Machine-learning estimates, not calculations

- Pm-3m TbMg(100) on P6/mmm YCo5(10-10): ML-predicted r2SCAN+rVV10 work of separation W_sep 3.54 J m⁻²
- Pnnm Ti2Se(010) on P2/c YTaO4(010): ML-predicted r2SCAN+rVV10 (remark: this method failed a lab check: work of separation) work of separation W_sep 1.71 J m⁻²
- cubic niobium monoxide (100) with an antifluorite diiridium phosphide (100) overlayer: ML-predicted r2SCAN+rVV10 work of separation W_sep 5.63 J m⁻²
- Rh(001) on Ta2C(0001) (anti-CdI2 structure): ML-predicted r2SCAN+rVV10 (remark: this method has passed no lab check, and failed one on pairs that react) work of separation W_sep 6.83 J m⁻²
- hexagonal zirconium diboride (10-11) with a cubic TiIr3(110) overlayer: ML-predicted r2SCAN+rVV10 work of separation W_sep 4.78 J m⁻²
- Pm-3m Ca3BiN(110) on F-43m LuNiSb(110): ML-predicted r2SCAN+rVV10 work of separation W_sep 1.09 J m⁻²
- hexagonal tungsten mononitride (10-10) with a monoclinic CuAl(11-2) overlayer: ML-predicted r2SCAN+rVV10 work of separation W_sep 1.69 J m⁻²
- tetragonal copper gallium sulfide (101) with an α-CdP2(110) overlayer: ML-predicted r2SCAN+rVV10 work of separation W_sep 1.06 J m⁻²
- wurtzite-stannite Cu2MgSiSe4(010) with an orthorhombic diniobium carbide (100) overlayer: ML-predicted r2SCAN+rVV10 (remark: this method failed a lab check: work of separation) work of separation W_sep 2.13 J m⁻²
- tetragonal digallium pentatelluride (101) with an antifluorite diiridium phosphide (100) overlayer: ML-predicted r2SCAN+rVV10 (remark: this method failed a lab check: work of separation) work of separation W_sep 3.03 J m⁻²
- cubic LaMg2(111) with a rock-salt indium monotelluride (110) overlayer: ML-predicted r2SCAN+rVV10 work of separation W_sep 1.88 J m⁻²
- δ-NbN(100) with a bcc tantalum(110) overlayer: ML-predicted r2SCAN+rVV10 work of separation W_sep 3.33 J m⁻²
- cerium(001)/B-terminated aluminium diboride-structured yttrium diboride (0001) interface: ML-predicted r2SCAN+rVV10 (remark: this method has passed no lab check, and failed one on pairs that react) work of separation W_sep 5.86 J m⁻²
- hexagonal carbon(0001) with an orthorhombic Nb2B3(010) overlayer: ML-predicted r2SCAN+rVV10 work of separation W_sep 1.29 J m⁻²
- cubic rubidium hexachlorotellurate (111) with a tetragonal dinickel boride (110) overlayer: ML-predicted r2SCAN+rVV10 (remark: this method failed a lab check: work of separation) work of separation W_sep 1.2 J m⁻²
- I41/amd WB(001) on F-43m ZnS(100): ML-predicted r2SCAN+rVV10 (remark: this method failed a lab check: work of separation) work of separation W_sep 1 J m⁻²
- rhombohedral boron subarsenide (01-12) with a tetragonal tin(110) overlayer: ML-predicted r2SCAN+rVV10 (remark: this method failed a lab check: work of separation) work of separation W_sep 2.09 J m⁻²
- Pm-3m ErMg(111) on Fm-3m Co(110): ML-predicted r2SCAN+rVV10 work of separation W_sep 3.35 J m⁻²
- hexagonal rhenium(10-11) with a trigonal silicon ditelluride (0001) overlayer: ML-predicted r2SCAN+rVV10 work of separation W_sep 2.86 J m⁻²
- hexagonal molybdenum diselenide (0001) with an orthorhombic yttrium monosilicide (111) overlayer: ML-predicted r2SCAN+rVV10 (remark: this method failed a lab check: work of separation) work of separation W_sep 0.6 J m⁻²
- C15 YPt2(111) with a monoclinic Ni5Ge3(100) overlayer: ML-predicted r2SCAN+rVV10 work of separation W_sep 3.43 J m⁻²
- tetragonal lanthanum oxytelluride (103) with a rhombohedral rubidium iodate (11-20) overlayer: ML-predicted r2SCAN+rVV10 work of separation W_sep 0.71 J m⁻²
- hexagonal samarium(0001) with a cubic ZrIr3(111) overlayer: ML-predicted r2SCAN+rVV10 work of separation W_sep 3.96 J m⁻²
- Fm-3m Ag(111) on F-43m InSb(110): ML-predicted r2SCAN+rVV10 (remark: this method failed a lab check: work of separation) work of separation W_sep 1.1 J m⁻²
- tetragonal tungsten disilicide (101) with a cubic iridium(111) overlayer: ML-predicted r2SCAN+rVV10 work of separation W_sep 4.83 J m⁻²
- indium monoselenide (0001) (P63/mmc) with a tetragonal Ba2HfS4(001) overlayer: ML-predicted r2SCAN+rVV10 work of separation W_sep 0.3 J m⁻²
- Pnma Ni3B(010) on P4/mmm BaNb7O9(001): ML-predicted r2SCAN+rVV10 work of separation W_sep 2.16 J m⁻²
- ε-GaSe(0001) with a cubic boron phosphide (111)A overlayer: ML-predicted r2SCAN+rVV10 work of separation W_sep 0.35 J m⁻²
- Fd-3m LuRh2(111) on F-43m YNiSb(110): ML-predicted r2SCAN+rVV10 (remark: this method failed a lab check: work of separation) work of separation W_sep 2.89 J m⁻²
- cubic yttrium antimonide (100) with a C15 MgCu2(100) overlayer: ML-predicted r2SCAN+rVV10 work of separation W_sep 1.53 J m⁻²
- fcc silver(111) with a cubic lanthanum antimonide (100) overlayer: ML-predicted r2SCAN+rVV10 work of separation W_sep 1.26 J m⁻²
- iridium(001)/rhombohedral trifluoride-structured aluminum fluoride (11−20) interface: ML-predicted r2SCAN+rVV10 (remark: this method failed a lab check: a work of adhesion's change between two substrates) work of separation W_sep 0.32 J m⁻²